Values estimated by a neural network for known or invented materials (not first-principles results)

At the ML-r2SCAN shifted to the HSE06 gap level, triclinic Na2GeSi2O7 (P-1) shows a predicted offset of the absorption onset above the band gap of 0.592 eV.
At the ML-r2SCAN+rVV10 shifted to the HSE06 gap level, orthorhombic Li6AcSb3 (Immm) shows a predicted offset of the absorption onset above the band gap of 0.769 eV.
According to ML-r2SCAN+U shifted to the HSE06 gap, rhombohedral Ni2LaSbO6 (R3) has a predicted offset of the absorption onset above the band gap of 0.398 eV.
At the ML-r2SCAN+U shifted to the HSE06 gap level, monoclinic Ba4CoRe2O12 (Cc) shows a predicted offset of the absorption onset above the band gap of 0.207 eV.
According to ML-r2SCAN shifted to the HSE06 gap, YAc(AsO4)2 (I-4m2) has a predicted offset of the absorption onset above the band gap of 0.390 eV.
According to ML-r2SCAN shifted to the HSE06 gap, NH4BePO4 (P21212) has a predicted offset of the absorption onset above the band gap of 0.930 eV.
According to ML-r2SCAN+rVV10 shifted to the HSE06 gap, orthorhombic Rb2Lu2Ni3S7 (Fmmm) has a predicted offset of the absorption onset above the band gap of 0.352 eV.
At the ML-r2SCAN+rVV10 shifted to the HSE06 gap level, Cs6Ta4S25 (C2/c) shows a predicted offset of the absorption onset above the band gap of 0.074 eV.
According to ML-r2SCAN+U shifted to the HSE06 gap, tetragonal Cs2Li3Ti2CoO7 (P-4) has a predicted offset of the absorption onset above the band gap of 0.123 eV.
At the ML-r2SCAN shifted to the HSE06 gap level, orthorhombic YVNi2Sn2 (Pmn2_1) shows a predicted offset of the absorption onset above the band gap of 0.340 eV.
At the ML-r2SCAN+U+rVV10 shifted to the HSE06 gap level, monoclinic GaF6 (C2/c) shows a predicted offset of the absorption onset above the band gap of 0.073 eV.
At the ML-r2SCAN shifted to the HSE06 gap level, triclinic GdZr6VO16 (P1) shows a predicted offset of the absorption onset above the band gap of 0.109 eV.
At the ML-r2SCAN shifted to the HSE06 gap level, KTaV2O8 (P-3m1) shows a predicted offset of the absorption onset above the band gap of 0.208 eV.
According to ML-r2SCAN+U shifted to the HSE06 gap, triclinic Ge7F18 (P-1) has a predicted offset of the absorption onset above the band gap of 0.109 eV.
According to ML-r2SCAN shifted to the HSE06 gap, CuCrSnS4 (Cm) has a predicted offset of the absorption onset above the band gap of 0.231 eV.
According to ML-r2SCAN+rVV10 shifted to the HSE06 gap, triclinic C22H25NO5Te (P1) has a predicted offset of the absorption onset above the band gap of 0.039 eV.
At the ML-r2SCAN shifted to the HSE06 gap level, Cu2W3O12 (Pbcn) shows a predicted offset of the absorption onset above the band gap of 0.060 eV.
According to ML-r2SCAN shifted to the HSE06 gap + SOC, monoclinic BrLiBi2Ta4O16 (C2/c) has a predicted offset of the absorption onset above the band gap of 0.179 eV.
According to ML-r2SCAN+U shifted to the HSE06 gap, triclinic Ca9CdGa2Co2GeO18 (P-1) has a predicted offset of the absorption onset above the band gap of 0.131 eV.
According to ML-r2SCAN+rVV10 shifted to the HSE06 gap, monoclinic KRbHgCl4 (P2_1/m) has a predicted offset of the absorption onset above the band gap of 0.112 eV.
At the ML-r2SCAN shifted to the HSE06 gap level, monoclinic Cs3Na7Np4P6O32 (C2/c) shows a predicted offset of the absorption onset above the band gap of 0.171 eV.
According to ML-r2SCAN+rVV10 shifted to the HSE06 gap, tetragonal TaBr4F (I-4) has a predicted offset of the absorption onset above the band gap of 0.079 eV.
At the ML-r2SCAN shifted to the HSE06 gap level, tetragonal ScAgS2 (I4_1md) shows a predicted offset of the absorption onset above the band gap of 0.955 eV.
According to ML-r2SCAN+rVV10 shifted to the HSE06 gap, orthorhombic BaPb2S3 (Immm) has a predicted offset of the absorption onset above the band gap of 0.110 eV.
At the ML-r2SCAN+U shifted to the HSE06 gap level, triclinic MnNbF6 (P-1) shows a predicted offset of the absorption onset above the band gap of 0.124 eV.
At the ML-r2SCAN shifted to the HSE06 gap + SOC level, orthorhombic Fr2LiInBi2 (Ibam) shows a predicted offset of the absorption onset above the band gap of 0.193 eV.
According to ML-r2SCAN shifted to the HSE06 gap, monoclinic Er2SiO5 (C2/c) (remark: 4f levels left out) has a predicted offset of the absorption onset above the band gap of 0.326 eV.
At the ML-r2SCAN+U shifted to the HSE06 gap level, rhombohedral In2NbTiSe6 (R3) shows a predicted offset of the absorption onset above the band gap of 0.135 eV.
According to ML-r2SCAN shifted to the HSE06 gap, trigonal NaCaLaH6 (P3) has a predicted offset of the absorption onset above the band gap of 0.305 eV.
According to ML-r2SCAN+rVV10 shifted to the HSE06 gap, monoclinic InAsSe2S2 (C2) has a predicted offset of the absorption onset above the band gap of 0.407 eV.
At the ML-r2SCAN shifted to the HSE06 gap level, BaAgF4 (Cmc21) shows a predicted offset of the absorption onset above the band gap of 0.110 eV.
According to ML-r2SCAN shifted to the HSE06 gap, monoclinic Li3Sc2PuSe6 (C2/m) has a predicted offset of the absorption onset above the band gap of 0.164 eV.